formula	functional	interface dipole [eV]
orthorhombic RuP2 (010)/cubic RbBr (100) junction	ML-r²SCAN+rVV10	1.01
cubic KHgF3 (110)/orthorhombic BaMgF4 (010) junction	ML-r²SCAN+rVV10	-0.48
cubic Pd (100)/cubic TiPtSn (100) junction	ML-r²SCAN+rVV10	0.73
I-42d CuInS2(110) on I4/m Ga2Te5(100)	ML-r²SCAN+rVV10	0.34
cubic KH (100)/cubic BaSnO3 (110) junction, lattice match 2	ML-r²SCAN+rVV10	-1.17
hexagonal InN (10-10)/rhombohedral CuAlO2 (01-12) junction	ML-r²SCAN+rVV10	-0.03
orthorhombic Nb2C (100)/cubic BaSe (100) junction	ML-r²SCAN+rVV10	1.19
Fm-3m Rh(100) on R-3c TeO3(0001)	ML-r²SCAN+rVV10	-2.64
cubic CsBr (110)/rhombohedral BaTiF6 (11-20) junction	ML-r²SCAN+rVV10	-0.66
Pm-3m MgAu(110) on Pmn21 Ag3PSe4(110)	ML-r²SCAN+rVV10	-0.53
cubic K2O (110)/rhombohedral Al2O3 (11-23) junction	ML-r²SCAN+rVV10	-2.55
Fm-3m Pd(110) on C2/c NdNbO4(010)	ML-r²SCAN+rVV10	0.56
cubic Co2MnGe (110)/hexagonal ZnO (11-20) junction	ML-r²SCAN+rVV10	-0.09
cubic La2O3 (110)/monoclinic Ta2O5 (100) junction	ML-r²SCAN+rVV10	-3.00
I4/mmm Ca4Sb2O(001) on Fm-3m AgCl(110), fit 2	ML-r²SCAN+rVV10	-1.21
cubic Ag (100)/cubic ZnSe (110) junction	ML-r²SCAN+rVV10	-0.44
P63/mmc Ti3Al(0001) on P-4m2 Si3Ge(112) [diamond structure (110)]	ML-r²SCAN+rVV10	-0.38
hexagonal Zr2InN (0001)/rhombohedral Ba3Nb2O8 (0001) junction	ML-r²SCAN+rVV10	4.13
monoclinic La2SiO5 (010)/rhombohedral Ca2PI (0001) junction	ML-r²SCAN+rVV10	-0.06
cubic KMgH3 (110)/rhombohedral InSe (0001) junction, lattice match 2	ML-r²SCAN+rVV10	-0.17
trigonal CaO2H2 (0001)/rhombohedral RbTbS2 (0001) junction	ML-r²SCAN+rVV10	0.26
orthorhombic Ag2SO4 (011)/tetragonal GeO2 (110) junction	ML-r²SCAN+rVV10	-1.29
P63/mmc ZrNi3(10-10) on I4/mcm KN3(100)	ML-r²SCAN+rVV10	1.54
tetragonal CsAgO (101)/tetragonal K2HgO2 (001) junction	ML-r²SCAN+rVV10	0.33